Machine-learning estimates, not calculations

## polar orthorhombic HfO$_2$ in Pca2$_1$, no. 29, (Nb$_{Hf}$ + C$_{O}$) complex
surrogate HSE06 hybrid DFT results
binding energy (neutral defects, energy released on pairing): 2.04 eV